{"formula": "Ba₄MnMoO₈", "sg": "Cmmm", "xc": "ML-r2SCAN+U", "effective electron mass in the c direction [m_0]": 1.68}
{"formula": "AcMg₂O₄", "sg": "I4₁/a", "xc": "ML-r2SCAN", "effective electron mass in the c direction [m_0]": 3.0}
{"formula": "K₂CoP", "sg": "Cmcm", "xc": "ML-r2SCAN+rVV10", "effective electron mass in the c direction [m_0]": 0.66}
{"formula": "Na₃HfF₇", "sg": "Cm", "xc": "ML-r2SCAN", "effective electron mass in the c direction [m_0]": 0.59}